| Crystal | Space group | System | Theory | Remark | Result |
|---|---|---|---|---|---|
| GeIrLaSi | P4/nmm, tetragonal | - | ML-DFT (r2SCAN) | - | compression modulus 113 GPa |
| Pd₅SnY | Pnma, orthorhombic | (021)-oriented surface | ML-r2SCAN+rVV10 | - | workfunction 4.34 eV |
| Si0.8125Ge0.1875/Ge0.875Sn0.125 on InP(001) | - | - | ML-HSE06 + spin-orbit coupling | this method failed a lab check | CBO (Ge₀.₈₇₅Sn₀.₁₂₅ relative to Si₀.₈₁₂₅Ge₀.₁₈₇₅) 0.27 eV |
| O₈Si₃Sr₂ | C2/m, monoclinic | - | ML-hybrid DFT (HSE06) | - | high-frequency dielectric constant ε∞ 2.90 |